Learned estimates of DFT results for known or invented materials (not simulated directly).

[ML-r2SCAN with HSE06 band edges] ZrSi on ZnO(0001) (remark: this method failed a lab check): n-type barrier height = -0.79 eV